Estimates from a network trained on simulations.

With ML-r2SCAN shifted to the HSE06 gap with spin–orbit coupling, we obtain for RbAuZrTe3 (space group #11) a birefringence at 589 nm of 0.66. With ML-r2SCAN+rVV10 shifted to the HSE06 gap, we obtain for C14H12N6Se2 (space group #2) a birefringence at 589 nm of 0.80. With ML-r2SCAN+rVV10 shifted to the HSE06 gap, we obtain for BaGeO(TeO3)2 (space group #5) a birefringence at 589 nm of 0.143. With ML-r2SCAN shifted to the HSE06 gap, we obtain for La2YScS6 (space group #14) a birefringence at 589 nm of 0.058. With ML-r2SCAN+U shifted to the HSE06 gap, we obtain for Cr2Zr7O17 (space group P-1) a birefringence at 589 nm of 0.073. With ML-r2SCAN+rVV10 shifted to the HSE06 gap, we obtain for C38O32Cl4As2 (space group #2) a birefringence at 589 nm of 0.63. With ML-r2SCAN+rVV10 shifted to the HSE06 gap, we obtain for La2GeBr2 (space group #164) a birefringence at 589 nm of 0.69. With ML-r2SCAN+rVV10 shifted to the HSE06 gap, we obtain for tungsten nitride trichloride (space group #2) a birefringence at 589 nm of 0.29. With ML-r2SCAN+U shifted to the HSE06 gap, we obtain for Mn2TaV3(PSe4)6 (space group P1) a birefringence at 589 nm of 0.40. With ML-r2SCAN shifted to the HSE06 gap, we obtain for CuAu2O4 (space group I41/amd) a birefringence at 589 nm of 0.52. With ML-r2SCAN+U shifted to the HSE06 gap, we obtain for Mn3Ni2Te2O10 (space group #12) a birefringence at 589 nm of 0.065. Calculations on Na3PuSe4 (space group #7) with ML-r2SCAN+rVV10 shifted to the HSE06 gap yield a birefringence at 589 nm of 0.57.